Surrogate-model predictions for known or invented materials (not simulated directly).

ML-HSE run on CrGa₂La₃O₉ (P3̄m1) finished: clamped-ion dielectric permittivity ε(∞) = 4.63